Estimates from a network trained on simulations for possibly hypothetical materials:

With ML-r2SCAN+rVV10, we obtain for GaBr3 (space group P-31m) a cohesive energy of the solid of 2.7 eV/atom.

Calculations on IrPa3O9 (space group P6322, No. 182) with ML-r2SCAN meta-GGA yield a cohesive energy of the solid of 7.1 eV/atom.

With ML-r2SCAN meta-GGA, we obtain for MgZr4N3 (space group P-3m1) a cohesive energy of the solid of 6.3 eV/atom.

With ML-r2SCAN meta-GGA, we obtain for RhSbS (space group Pbca, No. 61) a cohesive energy of the solid of 4.3 eV/atom.

Calculations on Hf9Mn4S (space group P63/mmc, No. 194) with ML-r2SCAN meta-GGA yield a cohesive energy of the solid of 5.5 eV/atom.

Calculations on Be2Sn2As3P (space group C2, No. 5) with ML-r2SCAN+rVV10 yield a cohesive energy of the solid of 3.7 eV/atom.

Calculations on BeAlPS2N2 (space group I-4m2, No. 119) with ML-r2SCAN+rVV10 yield a cohesive energy of the solid of 4.8 eV/atom.

Calculations on WCu3As4 (space group P63/mmc, No. 194) with ML-r2SCAN+rVV10 yield a cohesive energy of the solid of 4.1 eV/atom.